Machine-learning estimates.

When the (111) surface of Mg2Co2Ge (P4/mbm) is calculated with ML-r2SCAN meta-GGA, the E_vac − EF is 3.92 eV.
We ran ML-r²SCAN with HSE06's shift on a-Al0.81La0.13Pb0.06O0.675N0.53 (remark: a learned potential made the glass; this method failed a lab check) and found that its estimated E_Tauc is 3.94 eV.
When a-Sc0.58Al0.42O0.766N0.49 is calculated with ML-r²SCAN+rVV10 (remark: a learned potential made the glass), the formation energy is -2.74 eV per atom.
We ran ML-r2SCAN meta-GGA on Al4Ge2SeS (I-4) and found that its isotope-pure κph at T = 300 K, averaged over directions (BTE, r2SCAN) is 18.7 W/(m·K).
We ran ML-DFT (PBEsol) on the (01-12) surface of Ba12Ag6N (#148) and found that its E_vac − EF is 2.43 eV.
We ran ML-r²SCAN+rVV10 on LaBiSnS5 (Pnnm) and found that its electron effective mass m* is 0.34 m_0.
We ran ML-r2SCAN meta-GGA on Li2CuSn (#216) and found that its shear elastic modulus is 37.2 GPa.
When Ba5SrAl2In10Co6 (#156) is calculated with ML-r2SCAN meta-GGA, the estimated bandgap energy is 0.00 eV.